Surrogate-model predictions

{"compound": "film of R32 Ni₃Se₂(101̄1) on Fdd2 Sr₃P₄(100)", "method": "ML-estimated r2SCAN+rVV10", "remark": "this method failed a lab check: work of separation", "work of separation [J/m²]": 1.17}
{"compound": "film of Pnma Cr₃C₂(001) on Ima2 Ca₂Ga₂O₅(010)", "method": "ML-estimated r2SCAN+rVV10", "remark": "this method failed a lab check: work of separation", "work of separation [J/m²]": 2.78}